Estimated by a model fitted to DFT

body-centered cubic Na(100) on top of tetragonal SnO2(110) by surrogate r2SCAN+rVV10 (remark: this method failed a lab check: work of separation) => work of separation W_sep 1.59 J/m2
rutile-type RuO2(101) on top of hexagonal WC(10-10) by surrogate r2SCAN+rVV10 => work of separation W_sep 2.8 J/m2
tetragonal InGaAs2(112) [zincblende (110)] on top of SiO2(100) [P4_12_12] by surrogate r2SCAN+rVV10 => work of separation W_sep 1.46 J/m2
rhombohedral B13C2(01-12) on top of hexagonal V2AlC(0001) by surrogate r2SCAN+rVV10 => work of separation W_sep 6.62 J/m2
B2 TmTl(111) on top of high-temperature hexagonal BaAl2O4(0001) by surrogate r2SCAN+rVV10 (remark: this method failed a lab check: work of separation) => work of separation W_sep 2.57 J/m2
monoclinic TiO(201) on top of hexagonal BN(0001) by surrogate r2SCAN+rVV10 (remark: this method failed a lab check: work of separation) => work of separation W_sep 0.5 J/m2
cubic VN(100) on top of hexagonal TaSi2(10-10) by surrogate r2SCAN+rVV10 => work of separation W_sep 2.25 J/m2
orthorhombic ZrGe2(021) on top of body-centered cubic Na(110) by surrogate r2SCAN+rVV10 => work of separation W_sep 1.2 J/m2
cubic RbCl(100) on top of scheelite-type CaWO4(001) by surrogate r2SCAN+rVV10 => work of separation W_sep 0.31 J/m2
α-Tl(10-10) on top of Cu3Au-type NbIr3(110) by surrogate r2SCAN+rVV10 => work of separation W_sep 2.75 J/m2
hexagonal Hf3Al3C5(0001) on top of body-centered cubic W(100) by surrogate r2SCAN+rVV10 => work of separation W_sep 4.07 J/m2
I4/mcm Fe2B(211) on Fm-3m ScN(100) by surrogate r2SCAN+rVV10 (remark: this method failed a lab check: work of separation) => work of separation W_sep 2.13 J/m2
P-3m1 Ni2In3(10-10) on Fm-3m KF(100) by surrogate r2SCAN+rVV10 (remark: this method failed a lab check: work of separation) => work of separation W_sep 0.33 J/m2
3C-Ag(100) on top of ζ-Fe2N-type W2C(010) by surrogate r2SCAN+rVV10 => work of separation W_sep 2.74 J/m2
Fm-3m Cu(111) on R-3m Sr3V2O8(0001) by surrogate r2SCAN+rVV10 (remark: this method failed a lab check: work of separation) => work of separation W_sep 0.63 J/m2
cubic SrHg(110) on top of tetragonal NbTe4(100) by surrogate r2SCAN+rVV10 => work of separation W_sep 1.3 J/m2
Pm-3m TbMg(100) on Pm-3m NdCd(100) by surrogate r2SCAN+rVV10 => work of separation W_sep 2.53 J/m2
m-LaVO4(001) on top of tetragonal CuInS2(101) by surrogate r2SCAN+rVV10 => work of separation W_sep 0.6 J/m2
cubic SrPd2(100) on top of body-centered cubic Mo(110) by surrogate r2SCAN+rVV10 => work of separation W_sep 3.04 J/m2
hexagonal BaAg5(10-10) on top of hexagonal Dy(10-10) by surrogate r2SCAN+rVV10 => work of separation W_sep 2.23 J/m2
A15 Nb3Te(111) on top of hexagonal GaS(0001) by surrogate r2SCAN+rVV10 (remark: this method failed a lab check: work of separation) => work of separation W_sep 1.01 J/m2
P-3m1 BaMg2P2(0001) on I4/mcm KInTe2(100) by surrogate r2SCAN+rVV10 => work of separation W_sep 0.41 J/m2
P4mm PbTiO3(100) on Cmc21 Rb2Se3(010) by surrogate r2SCAN+rVV10 => work of separation W_sep 0.74 J/m2
Fm-3m MgO(100) on Pnma BaCeO3(001) by surrogate r2SCAN+rVV10 => work of separation W_sep 0.85 J/m2